Task: estimate the ML-r²SCAN + spin-orbit coupling result for monoclinic Fr8IBr7F32 [#15].
Answer: spin splitting ΔE_VB 0.0 meV

Task: estimate the ML-r²SCAN + spin-orbit coupling result for KCoYS3 [Cmcm].
Answer: spin splitting ΔE_VB 0.0 meV

Task: estimate the ML-r²SCAN + spin-orbit coupling result for monoclinic C12H22O2 [#4].
Answer: spin splitting ΔE_VB 0.0 meV

Task: estimate the ML-r²SCAN + spin-orbit coupling result for triclinic C16H26Br2Sn2O16 [#2].
Answer: spin splitting ΔE_VB 0.0 meV

Q: What does ML-r²SCAN + spin-orbit coupling give for tetragonal SnSeO4 [#88]?
A: The spin splitting ΔE_VB is 0.0 meV.

Q: What does ML-r²SCAN + spin-orbit coupling give for Li2CdW2O8 [P-1]?
A: The spin splitting ΔE_VB is 0.0 meV.

Task: estimate the ML-r²SCAN + spin-orbit coupling result for orthorhombic Ba3SbP [#65].
Answer: spin splitting ΔE_VB 0.0 meV

Task: estimate the ML-r²SCAN + spin-orbit coupling result for triclinic ZrRbCsSe3 [#2].
Answer: spin splitting ΔE_VB 0.0 meV

Task: estimate the ML-r²SCAN + spin-orbit coupling result for trigonal Ta2Pt3S8 [#164].
Answer: spin splitting ΔE_VB 0.0 meV

Q: What does ML-r²SCAN + spin-orbit coupling give for orthorhombic GaCl3 [#64]?
A: The spin splitting ΔE_VB is 0.0 meV.

Q: What does ML-r²SCAN + spin-orbit coupling give for monoclinic Ta5Li11O28 [#6]?
A: The spin splitting ΔE_VB is 0.1 meV.

Q: What does ML-r²SCAN + spin-orbit coupling give for triclinic RuScNOF6 [#2]?
A: The spin splitting ΔE_VB is 0.0 meV.

Task: estimate the ML-r²SCAN + spin-orbit coupling result for rhombohedral LaCa3AsTe2Se [#160].
Answer: spin splitting ΔE_VB 0.0 meV

Q: What does ML-r²SCAN + spin-orbit coupling give for cubic Al5Sm3O12 [#230]?
A: The spin splitting ΔE_VB is 0.0 meV.

Task: estimate the ML-r²SCAN + spin-orbit coupling result for rhombohedral In2LiRbBr6 [#146].
Answer: spin splitting ΔE_VB 7.7 meV

Task: estimate the ML-r²SCAN + spin-orbit coupling result for monoclinic AgInCaO3 [#12].
Answer: spin splitting ΔE_VB 0.0 meV

Q: What does ML-r²SCAN + spin-orbit coupling give for tetragonal Cd14Mg2TeS15 [#123]?
A: The spin splitting ΔE_VB is 0.0 meV.

Task: estimate the ML-r²SCAN + spin-orbit coupling result for monoclinic Sn2PdNiHf2 [#6].
Answer: spin splitting ΔE_VB 2.8 meV

Q: What does ML-r²SCAN + spin-orbit coupling give for monoclinic Mn2PtF6 [#14]?
A: The spin splitting ΔE_VB is 0.0 meV.

Task: estimate the ML-r²SCAN + spin-orbit coupling result for cubic PdZrSrRaO6 [#216].
Answer: spin splitting ΔE_VB 0.0 meV

Task: estimate the ML-r²SCAN + spin-orbit coupling result for triclinic C10H8N2O7P2Sn3 [#2].
Answer: spin splitting ΔE_VB 0.0 meV

Q: What does ML-r²SCAN + spin-orbit coupling give for trigonal TlGeIO6 [#149]?
A: The spin splitting ΔE_VB is 0.2 meV.

Q: What does ML-r²SCAN + spin-orbit coupling give for orthorhombic LiCs2As [#63]?
A: The spin splitting ΔE_VB is 0.0 meV.

Q: What does ML-r²SCAN + spin-orbit coupling give for TlGdCu2F8 [I422]?
A: The spin splitting ΔE_VB is 0.7 meV.